Approximate values from a learned model (not simulated directly):

[ML-LDA] cubic ErHfZn2 [#225], (111) surface: surface energy = 1.8 J/m2
[ML-r²SCAN] hexagonal SrAg5 [#191], (10-11) surface: surface energy = 0.9 J/m2